{"formula": "CdZn3O4 (cadmium zinc oxide)", "sg": "No. 31", "xc": "ML-r2SCAN", "RI": 2.21}
{"formula": "Zr11Ga3Ge3B", "sg": "No. 129", "xc": "ML-r2SCAN", "CIE 1976 lightness": 75.7}
{"formula": "Mg4Tc", "sg": "I4/mmm", "xc": "ML-r2SCAN", "mean atomic volume [Å³ per atom]": 20.0}
{"formula": "ZrNbGe", "sg": "Pnma", "xc": "ML-r2SCAN", "C12 [GPa]": 131}
{"formula": "hexagonal PtSn (10-10) covered by CrB-type NiB (010)", "xc": "ML-r2SCAN+rVV10", "work function of NiB minus that of PtSn [eV]": 0.66}
{"formula": "CuNbO3Cl", "sg": "No. 164", "case": "(01-11) surface, from the bulk band edges", "xc": "ML-HSE06", "electron affinity χ [eV]": 5.37}
{"formula": "Na3IO4", "sg": "No. 31", "xc": "ML-r2SCAN+U", "vibrational free energy F_vib at T = 100 K [meV/atom]": 50.6}
{"formula": "Mn2Sc2S5", "sg": "F-43m", "xc": "ML-r2SCAN+rVV10", "C66 [GPa]": 27.0}
{"formula": "MgSbTe3", "sg": "R3m", "xc": "ML-r2SCAN+rVV10", "density of states at the Fermi level [per eV per atom]": 0.506}
{"formula": "La3NiAlS7", "sg": "P63", "case": "at 300 K", "xc": "ML-r2SCAN", "heat-carrier mean free path (median) [nm]": 45}
{"formula": "IrGa2Si2", "sg": "C2/m", "xc": "ML-r2SCAN", "bulk modulus B [GPa]": 126}
{"formula": "Ti3Te (titanium telluride)", "sg": "No. 82", "xc": "ML-r2SCAN", "imaginary part of the dielectric constant due to interband transitions at 3 eV": 14.3}
{"formula": "Ba3Zr3IrO7 (barium zirconium iridium oxide)", "sg": "No. 71", "xc": "ML-r2SCAN", "DOS at E_F [per eV per atom]": 0.161}
{"formula": "intermetallic SrNi4Rh6", "sg": "No. 121", "xc": "ML-r2SCAN", "C66 [GPa]": 72.3}
{"formula": "IrPt3Ge4 (iridium platinum germanide)", "sg": "No. 11", "xc": "ML-r2SCAN", "ħω_p (max) [eV]": 4.55}
{"formula": "zinc-blende magnesium telluride", "case": "As_Te", "xc": "ML-DD-RSH-CAM", "remark": "further charges may be stable", "E_CBM - E(0/1-) [eV]": 2.60}